Learned estimates of DFT results for real and hypothetical materials (not calculations):

With ML-r2SCAN+rVV10, we obtain for ZrCl4 (zirconium chloride) (P2/c) (absolute temperature 300 K) an isotopically pure lattice thermal conductivity of 0.79 W/mK. With ML-r2SCAN, we obtain for the a-ZrO2/Si3Fe interface (remark: a learned potential made the glass) a work of adhesion Wad for rigid separation of 1.64 J m-2. With ML-r2SCAN+rVV10 with HSE06 band edges, we obtain for Cu3Au(111) in contact with Ti-terminated CaTiO3(010) a barrier height ΦBn of 0.48 eV. Calculations on InAs0.8125P0.1875/AlSb on InP(001) with ML-HSE06 with spin–orbit coupling (remark: this method failed a lab check) yield a CBO (AlSb − InAs0.8125P0.1875) of 0.96 eV.